Predictions of a model fitted to DFT for materials that may not exist.

## Ba2Al2Te5 [Cmc21]
ML-r2SCAN results
remark: without LO-TO splitting
highest-frequency Γ mode without LO–TO splitting: 368 cm⁻¹

## ZnCu$_{2}$S$_{3}$ [R-3]
ML-HSE06 results
remark: without LO-TO splitting
highest-frequency Γ mode without LO–TO splitting: 373 cm⁻¹

## Nb$_{3}$Na$_{2}$O$_{5}$Cl$_{7}$ [C2/c]
ML-r2SCAN results
remark: without LO-TO splitting
highest-frequency Γ mode without LO–TO splitting: 898 cm⁻¹

## ScCdPO [Pmc2$_{1}$]
ML-r2SCAN+U results
remark: without LO-TO splitting
highest-frequency Γ mode without LO–TO splitting: 539 cm⁻¹

## Mn$_{2}$Y$_{2}$O$_{5}$ [Pbam]
ML-r2SCAN+U results
remark: without LO-TO splitting
highest-frequency Γ mode without LO–TO splitting: 617 cm⁻¹

## K$_{5}$CsF$_{6}$ [C2/m]
ML-r2SCAN+rVV10 results
remark: without LO-TO splitting
highest-frequency Γ mode without LO–TO splitting: 283 cm⁻¹

## Ti3Ta2C5 [R-3m]
ML-r2SCAN results
remark: without LO-TO splitting
highest-frequency Γ mode without LO–TO splitting: 713 cm⁻¹

## In$_{4}$SiSb$_{2}$Te [P2$_{1}$/c]
ML-r2SCAN+rVV10 results
remark: without LO-TO splitting
highest-frequency Γ mode without LO–TO splitting: 347 cm⁻¹